Calculated results with some random noise added

[approximate HSE06] bixbyite scandium(III) oxide, Sb interstitial migration, +1 charge state: three-dimensional migration energy = 1.91 eV
[approximate r²SCAN] zincblende boron nitride, Mn interstitial migration, +2 charge state, unpaired electrons: 1 (remark: If the spin changes on the way, to 3 unpaired electrons, the barrier in r2SCAN could be as low as 2.72 eV; If the spin changes on the way, to 3 unpaired electrons, the barrier in HSE06 could be as low as 2.59 eV): three-dimensional migration energy = 3.13 eV
[approximate r²SCAN] bulk 2H-tungsten disulphide, Mo interstitial migration, +1 charge state, unpaired electrons: 5 (remark: r2SCAN's barrier changed by -0.10 eV from the smaller supercell to the larger, so it may not be converged in the cell's size): migration energy barrier Em parallel to the (0 0 1) plane = 0.82 eV
[approximate HSE06] ZrO2 (space group P21/c), Au migration by the interstitial mechanism, monoclinic, charge -1 (remark: The r2SCAN search in 96 sites also met a path whose top is at only about 1.3 eV): migration energy barrier Em parallel to the (1 0 0) plane = 1.93 eV
[approximate r²SCAN] ZnTe (space group F-43m), Si migration by the interstitial mechanism, zinc-blende, charge 0: three-dimensional migration energy = 0.46 eV
[approximate HSE06] GaN (space group P63mc), Be migration by the interstitial mechanism, wurtzite, charge +2: migration energy barrier Em parallel to the (0 0 1) plane = 0.41 eV
[approximate r²SCAN] TaC (space group Fm-3m), Ga migration by the vacancy mechanism, rock-salt, on Ta's site, paired with a vacancy of Ta (remark: The lowest form has the vacancy as far from the guest as the definition allows, so they may repel, and be kept together only by the definition): three-dimensional migration energy = 4.21 eV
[approximate r²SCAN] polar orthorhombic hafnium dioxide, Sn–vacancy pair moving on the Hf sublattice, -4 charge state (remark: The r2SCAN search in the smaller supercell gave a path whose top lies 0.5 eV above this path's highest saddle in that same cell; The r2SCAN search in 96 sites also met a path whose top is at only about 2.2 eV): migration energy (Em) parallel to [0 0 1] = 2.33 eV
[approximate r²SCAN] Al2O3 (space group R-3c), N migration by the interstitial mechanism, corundum, charge -3: three-dimensional migration energy = 2.55 eV
[approximate r²SCAN] rutile stannic oxide, He interstitial migration, neutral: migration energy (Em) parallel to [0 0 1] = 0.05 eV